ML estimates for real and hypothetical materials

Task: estimate the ML-r²SCAN+rVV10 result for triclinic Mg$_4$Zn$_2$OS$_5$ in #1.
Answer: enthalpy of formation -1.6 eV per atom

Task: estimate the ML-r²SCAN result for orthorhombic Bi$_2$MnHf$_4$ in #38.
Answer: enthalpy of formation -0.2 eV per atom